Formula	Space group	System	Functional	Remark	Result
titanium germanium lanthanum oxide glass (Ti0.48Ge0.28La0.24O1.88)	-	-	ML-r²SCAN	a learned potential made the glass	static dielectric constant 19.5
Ir2O2F3	#15	-	ML-HSE	-	estimated band gap 0.00 eV
Ru3Ga on a-HfSiO4, with 4.5 interfacial O atoms per nm²	-	-	ML-r²SCAN	a learned potential made the glass; this method failed a lab check	effective work function 5.28 eV
SrCoSF	#67	Co_{Sr}, under the most favorable growth conditions for the defect	ML-r²SCAN with HSE06 band edges	further charges may be stable	formation energy with Fermi level in mid gap 2.10 eV
GaSb0.75P0.25/Al0.625Ga0.375As0.5Sb0.5 heterojunction grown on InP0.9375Sb0.0625(001)	-	-	ML-HSE06+SOC	this method failed a lab check	electron barrier from the first layer into the second 0.29 eV
hexagonal AlN(10-10) with a tetragonal NbAs(001) overlayer	-	-	ML-r²SCAN+rVV10 with HSE06 band edges	this method failed a lab check	electron barrier 2.60 eV
In3AsO7	#20	(011)-oriented surface	ML-r²SCAN	-	ionization potential 7.03 eV
Ta3SeI7 homobilayer	-	-	ML-r²SCAN+rVV10	this method failed a lab check	work of separation 0.264 J/m²
silicon strontium oxide glass (Si0.57Sr0.43O1.57)	-	-	an ML model of a learned potential	-	density 3.36 g/cm³
Fm-3m ScSb(100) on F-43m InP(111)A, fit 2	-	-	ML-r²SCAN+rVV10	this method failed a lab check	work of separation 0.99 J/m²
tetragonal CdSiAs2(110) with a cubic ZrN(100) overlayer	-	-	ML-r²SCAN+rVV10 with HSE06 band edges	this method failed a lab check	electron barrier 0.91 eV
Ru2GeSb	Pmc21	-	ML-r²SCAN	-	energy of formation -0.16 eV per atom
Pd5Pt	C2/m	(023) surface	ML-r²SCAN+rVV10	-	surface energy 1.99 J/m²
Ba3P3O10Br	P212121	-	ML-r²SCANh	without LO-TO splitting	top optical phonon 1202 cm⁻¹
CdMn(TiO3)2	#148	-	ML-r²SCAN+U	-	hole mass 6.8 m_e
NiPdPtGa	#47	-	ML-r²SCAN	-	bulk modulus 200 GPa
WSn(BO3)2	#2	(001)-oriented surface	ML-r²SCAN+U	-	surface energy 0.21 J/m²
Li2NpTaN4	#10	-	ML-r²SCAN	-	hole mass 1.96 m_e
Np2MnFeReCl12	#164	-	ML-r²SCAN+U+rVV10	-	mean electron mass 14.6 electron masses
RuAl(110) deposited on WO3(001)	-	-	ML-r²SCAN+rVV10 with HSE06 band edges	-	electron barrier 0.14 eV
SrMg3SiN4	#88	-	ML-r²SCANh	-	static permittivity 15.3
TaC(100)/MoSi2N4 monolayer junction	-	-	ML-r²SCAN+rVV10 with HSE06 band edges	this method failed a lab check	electron barrier 0.01 eV
amorphous Ta46La37Zr13Al4 oxide	-	-	ML-r²SCAN+rVV10	a learned potential made the glass	density 6.99 g/cm³
a-Y0.9Fe0.1O1.5–GaN interface	-	-	ML-r²SCAN with hybrid band edges	a learned potential made the glass; this method failed a lab check	electron barrier 1.44 eV